Estimates, from a fitted model

For each compound: ML-estimated room-temperature thermal conductivity [W m⁻¹ K⁻¹]; ML-estimated Young's modulus E [GPa]
Tl0.8Rb0.2Br, 0.380 17.5
CdGa4Te7, 1.39 45.9
Sr0.8Ba0.2CoBi, 1.38 62
PdSn5, 22.8 71
Mn2ScSb2, 5.8 80
TbBiO3, 1.43 113
Mn3Sn2Te6, 1.17 39.0
MgGeP2 (magnesium germanium phosphide), 21.5 87
Gd2.91Ba0.09Sc5O12, 3.38 218
Te0.39Se0.61, 1.44 36.4
CsTl2I3, 0.282 15.9
BiCl0.8Br0.2O, 0.93 68
Ca4GdGa3O10, 2.45 123
SrLiN (P63/mmc), 3.37 78
Eu3TaP3S (Pnma), 1.94 85
ZnO0.9S0.1, 11.2 112
NiIr2O5 (C2/c), 8.3 177
Nd2Ti3CuO10, 2.02 190
LaCe2.25Ho0.75S6, 0.92 85
BaAg2SnTe4, 0.480 33.0
PH6ClO4, 1.23 19.8
Tm4Ga3Ag3S12, 1.16 69
Al6PdSe11, 2.17 43.9
Ta2GaAg7Te10, 0.79 28.0